copper nickel tin sulfide (Cu$_4$NiSn$_2$S$_7$) [P1] by ML-r2SCAN meta-GGA → hole effective mass m$_h$* 1.0 m0
zinc manganese aluminum selenide (ZnMnAl$_4$Se$_8$) [P-4] by ML-r2SCAN+rVV10 → hole effective mass m$_h$* 4 m0
AsBO$_4$ [I-4] by ML-r2SCAN meta-GGA → hole effective mass m$_h$* 5 m0
Cu$_4$I$_2$O [C2] by ML-r2SCAN+rVV10 → hole effective mass m$_h$* 1.1 m0
CaHfSiSe5 [C2/c] by ML-r2SCAN meta-GGA → hole effective mass m$_h$* 0.9 m0
C$_3$Ca$_2$Cs$_2$O$_9$ [I2$_1$3] by ML-r2SCAN meta-GGA → hole effective mass m$_h$* 14 m0
K8Sb2S [C2/m] by ML-r2SCAN+rVV10 → hole effective mass m$_h$* 3 m0
GaMo2Se4 [P1] by ML-r2SCAN meta-GGA → hole effective mass m$_h$* 3.2 m0
Tb2Ho3Cr3Pb2O16 [R3c] by ML-r2SCAN+rVV10 → hole effective mass m$_h$* 5 m0
C$_8$H$_8$Ag$_2$CoN$_6$O$_{11}$ [P-1] by ML-r2SCAN, averaged at 300 K, over all directions → direction-averaged hole mass 19 m0
barium zinc uranium oxide (Ba$_2$ZnUO$_6$) [P2$_1$/c] by ML-r2SCAN meta-GGA → hole effective mass m$_h$* 1.8 m0
NpSn2Cl8 [C2/m] by ML-r2SCAN+rVV10 → hole effective mass m$_h$* 2.4 m0